ML estimates for real and hypothetical materials (not calculations):

ML-r2SCAN+rVV10 run on a-Ge–Sb–Te (14 at.% Ge, 32 at.% Sb and 54 at.% Te) (remark: a learned potential made the glass) finished: formation energy = 0.04 eV/atom
ML-HSE06, on the structure from r2SCANh run on SrSb2O6 (P-31m) finished: high-frequency dielectric constant (HSE06) = 3.12
ML-r2SCAN+rVV10 run on scandium trialuminide (100)/tetragonal germanium dioxide (101) interface (remark: this method failed a lab check) finished: work of separation = 3.14 J/m²
ML-r2SCAN+rVV10 with HSE06 band edges run on antimony selenide (100) on LiAlGe (110), coincidence cell 2 finished: valence band offset of Sb2Se3 with respect to LiAlGe = -1.19 eV
ML-DFT (r2SCAN) run on MgNiSn2 (Cmcm) finished: shear modulus G = 24.6 GPa
ML-DFT (r2SCAN) run on Cu–Al–Ca metallic glass (76 at.% Cu, 14 at.% Al and 10 at.% Ca) (remark: a learned potential made the glass; the modulus is about 15% above a fully relaxed glass's) finished: E-modulus = 75 GPa
ML-r2SCAN+rVV10 run on Ni3Sn4 (001)/SrCaSi (001) interface (remark: this method failed a lab check) finished: work of separation = 1.52 J/m²
ML-r2SCAN with HSE06's shift run on a-Si0.69B0.22Nb0.09Ox (remark: a learned potential made the glass; this method failed a lab check) finished: estimated Tauc gap energy ET = 5.31 eV